Machine-learning estimates, not calculations

ML-estimated r2SCAN+rVV10 predicts that the CdS(110) [F-43m]/KDyS2(10-14) [R-3m] interface has a work per unit area to separate the interface into two free surfaces of 0.67 J/m2.
ML-estimated r2SCAN+rVV10 predicts that Al3Sc(111) on Al-ended Ti2AlN(0001) (211 MAX structure) (remark: this method has passed no lab check, and failed one on pairs that react) has a reversible work per unit area to separate the interface into two free surfaces of 2.4 J/m2.
ML-estimated r2SCAN+rVV10 predicts that the Zn(10-10) [P6_3/mmc]/ZrPtGe(101) [Pnma] interface has a work per unit area to separate the interface into two free surfaces of 2.34 J/m2.
ML-estimated r2SCAN+rVV10 predicts that Zn(0001)/fluorite-structured PbF2(110) (remark: this method failed a lab check: a work of adhesion's change between two substrates) has a reversible work per unit area to separate the interface into two free surfaces of 0.34 J/m2.
ML-estimated r2SCAN+rVV10 gives the NbN(10-12) [P-6m2]/PtCoO2(0001) [R-3m] interface a work per unit area to separate the interface into two free surfaces of 5.8 J/m2.
ML-estimated r2SCAN+rVV10 gives Pm-3m LaMg(100) on F-43m BP(100) (remark: this method failed a lab check: work of separation) a work per unit area to separate the interface into two free surfaces of 3.15 J/m2.
ML-estimated r2SCAN+rVV10 predicts that the CoSn2(101) [I4/mcm]/TbZn(110) [Pm-3m] interface has a work per unit area to separate the interface into two free surfaces of 2.2 J/m2.
ML-estimated r2SCAN+rVV10 predicts that the BiCuS2(001) [Pnma]/MgBr2(0001) [P-3m1] interface has a work per unit area to separate the interface into two free surfaces of 0.18 J/m2.
ML-estimated r2SCAN+rVV10 gives I4/mmm Hf3Te2(001) on R-3c Al2O3(11-23) (remark: this method failed a lab check: work of separation) a work per unit area to separate the interface into two free surfaces of 0.51 J/m2.
ML-estimated r2SCAN+rVV10 predicts that the C(0001) [P6_3/mmc]/ZnTiO3(0001) [R-3] interface (remark: this method failed a lab check: work of separation) has a work per unit area to separate the interface into two free surfaces of 0.42 J/m2.
ML-estimated r2SCAN+rVV10 predicts that the Mo5Si3(101) [I4/mcm]/CoPt(001) [P4/mmm] interface has a work per unit area to separate the interface into two free surfaces of 4.43 J/m2.
ML-estimated r2SCAN+rVV10 predicts that the B13C2(01-12) [R-3m]/ZrTe3(001) [P2_1/m] interface has a work per unit area to separate the interface into two free surfaces of 1.14 J/m2.